Surrogate-model predictions

* zinc-blende GaAs in F-43m, In on Ga's site next to Sr on Ga's site: ML-HSE06 (remark: shallow levels aren't counted) CBM-referenced depth of ε(+1/0) 1.32 eV
* wurtzite GaN, interstitial Be atom in the first coordination shell of H at an interstitial site: estimated HSE06 (remark: shallow levels aren't counted) distance of the +3/+1 level below the conduction band 1.76 eV
* monoclinic ZrO2 in P21/c, Cl_O substitutional defect and W substituting for Zr on neighbouring sites: surrogate HSE06 (remark: shallow levels aren't counted) charge transition level (+5/+3) below the conduction band minimum 5.02 eV
* monoclinic HfO2 in P21/c, complex of a vacancy left by a missing O atom and the N-on-O substitution at nearest-neighbour separation: ML-estimated HSE06 (remark: shallow levels aren't counted) distance of the -1/-2 level below the conduction band 0.12 eV
* w-AlN, complex of the O interstitial and Br substituting for N at nearest-neighbour separation: ML-HSE06 (remark: shallow levels aren't counted) transition level below conduction band (+2/0) 3.81 eV
* rutile GeO2 in P42/mnm, extra Co atom between lattice sites paired with an interstitial H atom at nearest-neighbour distance: ML-HSE06 (remark: shallow levels aren't counted) distance of the +2/0 level below the conduction band 0.15 eV
* cubic Sc2O3 in Ia-3, K interstitial in the first coordination shell of Mo at a site normally held by Sc: ML-predicted HSE06 (remark: shallow levels aren't counted) energy of the -1/-2 transition below the conduction band bottom 0.11 eV
* 4H-SiC in P63mc, Cl interstitial next to B on the C sublattice: surrogate HSE06 (remark: shallow levels aren't counted) +1/0 transition level relative to the CBM (downward) 2.48 eV
* germanium, sulfur atom occupying a germanium site paired with a lithium interstitial: ML-predicted HSE06 (remark: shallow levels aren't counted) ε(+1/-1) measured down from the conduction band edge 0.02 eV
* BN in F-43m, complex of substitutional arsenic on the nitrogen sublattice and magnesium substituting for boron: ML-HSE06 (remark: shallow levels aren't counted) depth of the +2/+1 level below the CBM 5.11 eV
* ZrSiO4 in I41/amd, Re_Zr-Zn_Zr pair: ML-HSE06 (remark: shallow levels aren't counted) +3/+2 thermodynamic level below the CBM 6.42 eV
* InGaZnO4 in P2/m, F on O's site next to Sr on In's site, an ordered alloy: ML-predicted HSE06 (remark: shallow levels aren't counted) charge transition level (+1/0) below the conduction band minimum 2.81 eV